Rough figures, taken from calculations and perturbed at random

Within approximate HSE06, the nearest-neighbour configuration of one Fe atom in place of a host Ga atom and one Zn atom in place of a host Ga atom in beta-Ga2O3 in C2/m is found to have a location of ε(+2/+1) above the valence band edge of 0.56 eV.
Within approximate HSE06, chlorine on the oxygen site paired with niobium substituting for zirconium in monoclinic ZrO2 in P21/c is found to have a +1/0 charge-state transition energy above the VBM of 4.16 eV.
Within approximate HSE06, N in place of one O atom paired with Ta replacing a Hf atom in polar orthorhombic HfO2 is found to have a location of ε(+3/+2) above the valence band edge of 1.52 eV.